RbLaTa2O7 [P4/mmm]; ML-DFT (r2SCAN); bulk modulus: 86 GPa
(010)-oriented Mn4 Ni3 Zn1 surface [Pmmm]; ML-DFT (r2SCAN); surface energy: 1.9 J/m2